Estimates, from a fitted model

Columns: ML-estimated bandgap [eV]; ML-estimated melting point [K]; ML-estimated highest phonon frequency [cm⁻¹]; ML-estimated volume per atom V₀ [Å³]
C2 O7Si2TiTl4: 2.79, 1100, 1001, 17.2
MgCd2Cl1.5Br4.5: 4.70, 800, 284, 27
Nd2SbBr7O4: 2.55, 810, 648, 27
MnNa2Se6Si2: 2.35, 930, 481, 26
magnesium gallium oxide Mg0.25Ga1.75O3: 5.12, 1900, 770, 10.6
Bi2Se1.8S1.2: 0.41, 990, 223, 27
In0.04Y1.96S3: 2.86, 1900, 346, 24
RbPb2ClBr4: 3.66, 720, 176, 32
lutetium holmium vanadium oxide Lu0.7Ho0.3VO4: 3.66, 2000, 906, 13.0
Ge2Hg3Na2O8: 2.95, 1000, 816, 14.5
Fm-3m Li5.96Na0.04Br3N: 3.17, 940, 651, 18.0
AsGa2Se: 1.60, 1300, 302, 23
potassium molybdenum niobium sulfide KMo2NbS7: 1.13, 1400, 501, 22
GaSe0.67Te0.33: 1.79, 1200, 302, 26
lead strontium sulfide Pb0.94Sr0.06S (Fm-3m): 0.56, 1400, 87.4, 26
silver aluminum gallium telluride AgAl0.99Ga0.01Te2: 2.20, 1100, 317, 30